Surrogate-model predictions

Q: What does estimated r2SCAN+rVV10 give for the Cmce Ga (100)/I4/mmm NbPd$_{3}$ (101) interface?
A: The separation work is 3.52 J/m².

Task: estimate the estimated r2SCAN+rVV10 result for the I4/mmm HfH$_{2}$ (101)/C2/m Y$_{2}$Si$_{2}$O$_{7}$ (110) interface (remark: this method failed a lab check: work of separation).
Answer: separation work 0.93 J/m²

Task: estimate the estimated r2SCAN+rVV10 result for the P$\bar{3}$1m Ta$_{2}$N (10$\bar{1}$0)/Pnma HfSi (210) interface.
Answer: separation work 3.82 J/m²

Task: estimate the estimated r2SCAN+rVV10 result for Fm-3m Al(111) on I-42d MgGeAs2(110) (remark: this method failed a lab check: work of separation).
Answer: separation work 0.99 J/m²

Task: estimate the estimated r2SCAN+rVV10 result for the R$\bar{3}$m B$_{13}$C$_{2}$ (01$\bar{1}$5)/P6$_{3}$/mmc Tc (10$\bar{1}$0) interface.
Answer: separation work 4.78 J/m²

Q: What does estimated r2SCAN+rVV10 give for the P4/mbm Ta$_{3}$B$_{2}$ (100)/R$\bar{3}$m BaGeF$_{6}$ (11$\bar{2}$0) interface (remark: this method failed a lab check: work of separation)?
A: The separation work is 0.97 J/m².

Task: estimate the estimated r2SCAN+rVV10 result for the Fm$\bar{3}$m KCl (110)/Fd$\bar{3}$m C (100) interface.
Answer: separation work 0.84 J/m²

Task: estimate the estimated r2SCAN+rVV10 result for the Pm$\bar{3}$m TiIr$_{3}$ (111)/Imm2 Cu$_{2}$GeTe$_{3}$ (121) interface.
Answer: separation work 2.65 J/m²